These calculated values have been blurred a little, so none is exact.

We report the approximate r²SCAN+rVV10 unrelaxed work of separation for single-layer HfSe₂ supported on Bi(0001) as about 0.2 J/m².
In approximate r²SCAN+rVV10, the unrelaxed work of separation associated with single-layer HfSe₂ supported on Mo(110) is about 1.3 J/m².
The table lists the approximate r²SCAN unrelaxed work of separation for crystalline NbTaN₂ in contact with a-HfO₂, with 4.5 interfacial O atoms per nm² (remark: a learned potential made the glass) as 4.80 J/m².
Our approximate r²SCAN estimate of the unrelaxed work of separation for AlNb in contact with a-HfO₂ (remark: a learned potential made the glass) is 2.07 J/m².
The unrelaxed work of separation for single-layer PdS₂ supported on Ti(101̄0) (remark: the sheet didn't stay whole), according to approximate r²SCAN+rVV10, is 7.3 J/m².
The approximate r²SCAN data give the unrelaxed work of separation for AlCo in contact with a-HfO₂ (remark: a learned potential made the glass) as about 2.13 J/m².
Approximate r²SCAN puts the unrelaxed work of separation for AuTi in contact with a-Al₂O₃ (remark: a learned potential made the glass) at about 2.07 J/m².
Approximate r²SCAN+rVV10 | single-layer TiS₃ supported on TiS₂ | unrelaxed work of separation | 0.51 J/m²
With approximate r²SCAN, the unrelaxed work of separation for crystalline Hf₃Nb in contact with a-ZrO₂, with 2 interfacial O atoms per nm² (remark: a learned potential made the glass) is about 4.29 J/m².
